Predictions of a model fitted to DFT for real and hypothetical materials.

formula & space group & case & method & remark & result \\
\hline
Zn$_{2}$Au$_{4}$Ag$_{5}$ & C2/m & (3 1 -2) surface plane & ML-RPBE & - & adsorption energy of N by RPBE 1.94 eV \\
Pd$_{4}$Mg$_{10}$Y$_{3}$CaSr & Cmme & - & ML-r2SCAN & - & plasma frequency 3.29 eV \\
β-(Al$_{x}$Ga$_{1-x}$)$_{2}$O$_{3}$ (x = 0.375)/β-(In$_{x}$Ga$_{1-x}$)$_{2}$O$_{3}$ (x = 0.125) heterojunction, (001) orientation, at the in-plane lattice constant of β-Al$_{0.5}$Ga$_{1.5}$O$_{3}$ & - & - & an ML model of a dielectric-dependent hybrid + SOC & this method failed a lab check & hole barrier from the first layer into the second -0.10 eV \\
GaZr$_{3}$C$_{4}$ & Pm-3m & Ga–C exchange defect, charge: 0 & ML-r2SCAN & - & energy to exchange two nearby atoms 2.90 eV \\